# Approximate values from a learned model for known or invented materials (not first-principles results)

an ML model of a dielectric-dependent hybrid+SOC predicts that the K₀.₅Ag₀.₅NbO₃/YLuO₃ interface (substrate: BaTi₀.₅Ge₀.₅O₃(001)) (remark: this method failed a lab check) has a hole barrier from the first layer into the second of -0.01 eV.
ML-r2SCAN predicts that CaPuN2 (R-3m) has a hole mass of 1.39 m_e.
an ML model of the study of a defect (r2SCAN, against HSE06's band edges) gives a cobalt interstitial in Al₄GeC₄ (No. 186) (remark: further charges may be stable) a defect's formation energy in mid-gap, under the growth that favours it of 3.40 eV.
ML-r2SCAN+rVV10 with HSE06 band edges predicts that a fluorine dopant on a selenium site in AgZnInSe₃ (silver zinc indium selenide) (No. 8) (in the growth limit that most favours this defect) (remark: further charges may be stable) has a formation energy with Fermi level in mid gap of 1.22 eV.